Task: estimate the ML-DFT (r2SCAN) result for HfNiCuGe2 (space group No. 119).
Answer: universal anisotropy index 0.178